{"compound": "melt-quenched amorphous Se0.58Bi0.36Sn0.06", "method": "ML-r²SCAN+rVV10", "remark": "a learned potential made the glass", "formation energy [eV/atom]": -0.3}
{"compound": "Ba0.5Sr0.5TiO3/KNbO3 on Ba0.5Pb0.5TiO3(001)", "method": "an ML model of a dielectric-dependent hybrid + SOC", "remark": "this method failed a lab check", "hole barrier from the first layer into the second [eV]": 0.2}
{"compound": "Sn (101) on a cubic ZnS (111)A substrate", "method": "ML-r²SCAN+rVV10", "remark": "this method failed a lab check", "work of separation [J/m²]": 0.7}
{"compound": "β-Al1.25In0.25Ga0.5O3/β-Al0.75Ga1.25O3 on β-Al0.5Ga1.5O3(010)", "method": "an ML model of a dielectric-dependent hybrid + SOC", "remark": "this method failed a lab check", "electron barrier from the first layer into the second [eV]": 0.1}
{"compound": "Pt5Ga3/ZnS (001) Schottky junction", "method": "ML-r2SCAN", "interface energy [J/m²]": 1.0}
{"compound": "KTa0.75Nb0.25O3/BaZr0.25Ti0.75O3 interface on PrScO3(001)", "method": "an ML model of a dielectric-dependent hybrid + SOC", "remark": "this method failed a lab check", "electron barrier from the first layer into the second [eV]": 0.0}
{"compound": "CsPd2F2 (cesium palladium fluoride)", "space_group": "C2/c, monoclinic", "system": "(001)-oriented surface", "method": "ML-r2SCAN", "work function [eV]": 3.5}
{"compound": "Tl2MoCl6 (thallium molybdenum chloride)", "space_group": "I4/mmm, tetragonal", "method": "ML-r²SCAN+rVV10", "mean electron mass [electron masses]": 1.7}
{"compound": "ZrSiS–ML ZrNCl interface", "method": "ML-r²SCAN+rVV10 with HSE06 band edges", "remark": "this method failed a lab check", "electron barrier [eV]": 0.3}
{"compound": "ordered Mg0.5Hg0.5Se0.5S0.5", "space_group": "R3m, rhombohedral", "system": "point defect Sb_Se", "method": "an ML model of the study of a defect (r²SCAN+rVV10, against HSE06's band edges)", "remark": "further charges may be stable", "defect's formation energy in mid-gap, under the growth that favours it [eV]": 1.5}
{"compound": "DyMnO3", "space_group": "P63cm", "system": "F on O's site", "method": "ML-HSE06", "remark": "further charges may be stable; 4f levels left out", "transition level above valence band (+1/0) [eV]": 2.2}
{"compound": "Sc2O7Hg3F6(010) surface", "space_group": "P1, triclinic", "method": "ML-r²SCAN+rVV10", "surface energy [J/m²]": 0.4}